| formula | space group | case | theory | remark | result |
|---|---|---|---|---|---|
| Rb2UO2Se2 | No. 12 | - | ML-HSE06 | - | predicted energy band gap 2.27 eV |
| PtGe23N32 | No. 166 | point defect C(N) | ML-r2SCAN with HSE06 band edges | further charges may be stable | (+1/0) defect level above the top of the valence band 0.60 eV |
| nickel tungsten oxide (Ni3WO6) | No. 146 | - | ML-r2SCAN+U | - | ΔEf -1.62 eV atom⁻¹ |
| Sc(10-10)/1L MoTe2 junction | - | - | ML-r2SCAN+rVV10 | - | unrelaxed W_sep 1.84 J m-2 |
| FePaMoO7 | P-1 | at 300 K | ML-r2SCAN+U | - | κ_lat without phonon-isotope scattering 1.69 W/(m·K) |
| Ti2AuB | Cmcm | - | ML-r2SCAN, from the Fermi surface | - | direction-averaged plasma frequency 3.17 eV |
| calcium indium oxide (Ca9In3O2) | No. 164 | (01-12)-oriented surface | ML-r2SCAN+U | - | E_vac − EF 2.88 eV |
| amorphous Ta2O5-TiO2-SrO (molar ratio 48.1:40:11.9) | - | - | ML-r2SCAN+rVV10 | a learned potential made the glass | formation energy E_f -3.13 eV atom⁻¹ |
| amorphous GeO2-SiO2-Ga2O3 (molar ratio 56.4:33.1:10.5) | - | - | ML-r2SCAN+rVV10 | a learned potential made the glass | Young's modulus 52.7 GPa |
| LiBr(110) on a WSe2(0001) substrate | - | - | ML-r2SCAN+rVV10 with HSE06 band edges | - | valence-band edge of LiBr above that of WSe2 -2.08 eV |
| monolayer phosphorene on Co(10-10) | - | - | ML-r2SCAN+rVV10 with HSE06 band edges | this method failed a lab check | n-type barrier height 0.61 eV |
| BaSr2SbN | No. 123 | (115)-oriented surface | an ML model of the study of adsorption in HSE06 (starting from r2SCAN+rVV10's structures) | - | DFT-HSE06 adsorption energy of atomic oxygen -0.45 eV |
| amorphous Hf85Te15 oxide | - | - | ML-r2SCAN+rVV10 | a learned potential made the glass | Young's modulus 125 GPa |
| yttrium titanium oxide (Y2TiO5) | No. 62 | - | ML-r2SCAN | - | effective mass of a hole (m*h) 2.56 m₀ |
| Na2HAt | No. 129 | - | ML-r2SCAN | - | predicted energy band gap 3.83 eV |
| RuAl(110) deposited on Ti-ended Mn5Si3-structured Ti5Si3(10−11) | - | - | ML-r2SCAN+rVV10 | this method failed a lab check | work of separation 4.04 J m-2 |
| amorphous B0.57N0.09H0.34 (ρ = 2.274 g/cm³) | - | - | ML-r2SCAN+rVV10 | a learned potential made the glass | formation energy E_f -0.01 eV atom⁻¹ |
| In0.125Al0.375Ga0.5N/Cd0.1875Zn0.8125O on Al0.4375Ga0.5625N(0001) | - | - | ML-HSE06 + SOC | this method failed a lab check | conduction-band edge of Cd0.1875Zn0.8125O above that of In0.125Al0.375Ga0.5N -0.87 eV |
| wurtzite-derived Mg2PN3 | - | (010)-oriented surface | ML-r2SCAN | - | energy of oxygen adsorption with the regularized-restored SCAN (r²SCAN) functional 0.84 eV |
| Mn16Ni47B | I4/mmm | - | ML-r2SCAN | - | incompressibility 193 GPa |
| amorphous Sb80Sn11Al9 oxide | - | - | ML-r2SCAN+rVV10 | a learned potential made the glass | density (d) 5.67 g/cm^3 |
| cesium mercury indium selenide (CsHgInSe3) | No. 147 | point defect Se(In) | ML-HSE06 | further charges may be stable | (0/-1) defect level above the top of the valence band 0.97 eV |
| manganese ruthenium sulfide (Mn2RuS6) | No. 160 | - | ML-r2SCAN+rVV10 | - | intraband plasma frequency 1.03 eV |
| thorium cobalt carbide (ThCoC2) | No. 38 | (100)-oriented surface | ML-RPBE | - | ΔE_C (RPBE) 2.35 eV |
| CdTe(110) on a NaTmS2(0001) substrate | - | - | ML-r2SCAN+rVV10 with HSE06 band edges | 4f levels left out | valence-band edge of CdTe above that of NaTmS2 -0.92 eV |
| Rh-Al compound RhAl3 | No. 221 | (111)-oriented surface | an ML model of the study of adsorption in HSE06+D4 (starting from r2SCAN's structures) | - | hydrogen adsorption energy E_ads at the HSE06-D4 level -0.29 eV |
| Ca3LaCo6Ni2P8 | No. 129 | - | ML-r2SCAN | - | incompressibility 120 GPa |
| La2SiO4 | P21 | - | ML-r2SCAN | - | predicted energy band gap 0.97 eV |
| amorphous Si61C30O9 (ρ = 2.517 g/cm³) | - | - | ML-r2SCAN+rVV10 | a learned potential made the glass | formation energy E_f -0.14 eV atom⁻¹ |
| B3Zn2Sn4 | No. 12 | - | ML-r2SCAN | - | intraband plasma frequency 5.25 eV |
| Cu3P4S3I3 | No. 62 | - | ML-r2SCAN+rVV10 | - | effective mass of a hole (m*h) 2.08 m₀ |
| Ce-Th-In compound Ce3Th3In2 | No. 49 | - | ML-r2SCAN | - | ΔEf -0.26 eV atom⁻¹ |